Tm3Zn4Ge4 (Immm), (121) surface by ML-RPBE → RPBE adsorption energy of CO -0.60 eV
La2S3 (P21), La migration by the vacancy mechanism, charge: 3, path: the easiest by ML-HSE06 on a learned potential's paths → diffusion energy barrier 1.32 eV